Predictions of a model fitted to DFT for materials that may not exist:

compound; symmetry; method; remark; result
cubic Sc2RhPt; Fm-3m, No. 225; ML-r²SCAN; -; ωp 6.47 eV
triclinic Ge2WO7; P-1, No. 2; ML-HSEsol; without LO-TO splitting; highest phonon wavenumber at q = 0 (without LO–TO splitting) 1043 cm^-1